Surrogate-model predictions for real and hypothetical materials (not calculations)

ML-HSE run on MgRe₂As₂P₂O₁₆ in P-42m finished: estimated minimum direct band gap with spin-orbit coupling = 3.04 eV
ML-HSE run on K2YSbTe4As4S3 in R-3m finished: estimated minimum direct band gap with spin-orbit coupling = 1.13 eV
ML-GW (G0W0 from r²SCAN) run on Sr3ZnPtO6 in R-3c finished: estimated minimum direct band gap with spin-orbit coupling = 4.92 eV
ML-HSE run on Ca2YSbO6 in Pc finished: estimated minimum direct band gap with spin-orbit coupling = 5.91 eV
ML-HSE run on Y₂O₂S (yttrium oxysulfide) in P6₃/mmc finished: estimated minimum direct band gap with spin-orbit coupling = 4.09 eV
ML-HSE run on Tl₅S₂Br in I4/mcm finished: estimated minimum direct band gap with spin-orbit coupling = 0.95 eV
ML-r²SCAN+rVV10 run on ordered PbBr₀.₂₅Cl₁.₇₅ in Pmma finished: estimated minimum direct band gap with spin-orbit coupling = 3.00 eV
ML-r²SCAN run on lithium protactinium oxide Li₅PaO₅ in C2/m finished: estimated minimum direct band gap with spin-orbit coupling = 3.56 eV
ML-HSE run on Na4LaScBi2Se8 in R-3m finished: estimated minimum direct band gap with spin-orbit coupling = 1.97 eV
ML-GW (G0W0 from r²SCAN) run on SrSc4O7 in Pmn21 finished: estimated minimum direct band gap with spin-orbit coupling = 5.93 eV
ML-HSE run on magnesium tin oxide MgSnO₂ in I-42d finished: estimated minimum direct band gap with spin-orbit coupling = 2.51 eV
ML-HSE run on cadmium barium oxide Cd₂BaO₃ in Imm2 finished: estimated minimum direct band gap with spin-orbit coupling = 1.89 eV